Estimates, from a fitted model

Each compound, then its ML-estimated E_g [electron volts]
CoCuSe2 = 0.29
Ho0.9Er2.1Fe5O12 = 1.84
In3Ir2S3 = 0.90
ZnHg3Se2Cl3.6Br0.4 = 2.31
Ce1 Rb1 S3 Se1 Si1 = 2.74
SrAlSi0.8Ge0.2H = 0.61
ytterbium strontium lanthanum oxide YbSr2La3O8 = 4.02
B21 Cs1 Li8 O36 = 7.08